A fitted model's guesses for materials that may not exist

amorphous Ga$_8$Ge$_{18}$Te$_{74}$ by an ML model of a learned potential → density 5.3 g/cm³
amorphous Mg61Si31Al5Ta3 oxide by an ML model of a learned potential → density 3.0 g/cm³
amorphous Y81Si19 oxynitride with 16% N by an ML model of a learned potential → density 4.7 g/cm³
amorphous As95La5 oxynitride with 37% N by an ML model of a learned potential → density 4.2 g/cm³